Q: What does ML-HSE06 give for a missing Zr atom in CeZr3O8 (P1, No. 1) (remark: further charges may be stable)?
A: The transition level above valence band (0/-1) is 1.73 eV.

Q: What does ML-r²SCAN+D3 give for amorphous Ge12Te88 (remark: a learned potential made the glass)?
A: The formation energy is 0.10 eV/atom.

Q: What does ML-r2SCAN give for a TiPt3 contact to InP(001)?
A: The interface energy is 0.67 J/m².

Task: estimate the ML-HSE06 result for amorphous Al60Ta40 oxide (remark: a learned potential made the glass).
Answer: predicted gap with tail states 4.95 eV